BeHgSi2As4 (No. 82) was studied in ML-r2SCAN, where its isotopically pure average lattice thermal conductivity at 300 K (r2SCAN, BTE) equals 8.7 W/m-K.